# Output of a DFT surrogate for possibly hypothetical materials (not first-principles results)

* Al3Cl11 (space group #141), (215) surface: ML-DFT (r2SCAN) ionisation energy 7.85 eV
* Ni3O5H4 (space group #62), (101) surface: ML-DFT (r2SCAN) ionisation energy 3.19 eV